film of HfPt3 on BeTe (001) by ML-DFT-r2SCAN → interface energy 1.29 J/m²
film of MgPd on CdZnTe2 (110) by ML-DFT-r2SCAN → interface energy 0.44 J/m²
film of α-FeSi2 on InAs (110) by ML-DFT-r2SCAN → interface energy 1.78 J/m²
La5Si3 on CdSe(0001) by ML-DFT-r2SCAN → interface energy -2.15 J/m²
film of VNi2Ga on InAs (110) by ML-DFT-r2SCAN → interface energy 0.72 J/m²
film of Y3Si5 on α-Ga2O3 (0001) by ML-DFT-r2SCAN → interface energy -4.07 J/m²
Ti3Pd5 on GaN(0001) by ML-DFT-r2SCAN → interface energy 0.85 J/m²
film of NiGa on InAlP2 (110) by ML-DFT-r2SCAN → interface energy 0.88 J/m²